Estimates for ideal, clean interfaces

Formula & Theory & Remark & Result \\
\hline
cubic PbS (110) on cubic Li2S (110) & surrogate r2SCAN+rVV10 & - & work of separation (WoS) 0.79 J m-2 \\
cubic ZrO2 (110) on half-Heusler VFeSb (110) & surrogate r2SCAN+rVV10 & - & work of separation (WoS) 1.73 J m-2 \\
cubic ScF3 (110) on cubic GeTe (110) & surrogate r2SCAN+rVV10 & - & work of separation (WoS) 0.38 J m-2 \\
Pm-3m Cu3Au(100) on Pnma Ni2Si(001) & surrogate r2SCAN+rVV10 & - & work of separation (WoS) 3.47 J m-2 \\
marcasite-type NiSb2 (101) on cubic ScPdSb (110) & surrogate r2SCAN+rVV10 & this method failed a lab check: work of separation & work of separation (WoS) 1.54 J m-2 \\
fcc Ag (110) on orthorhombic TcP3 (100) & surrogate r2SCAN+rVV10 & this method failed a lab check: work of separation & work of separation (WoS) 1.62 J m-2 \\
K(110) on HfO2(110) (polar orthorhombic hafnia structure) & surrogate r2SCAN+rVV10 & this method failed a lab check: a work of adhesion's change between two substrates & interfacial cleavage energy 0.7 J m-2 \\
trigonal Ag2F (10-10) on trigonal Nd2O2S (0001) & surrogate r2SCAN+rVV10 & this method failed a lab check: work of separation & work of separation (WoS) 1.34 J m-2 \\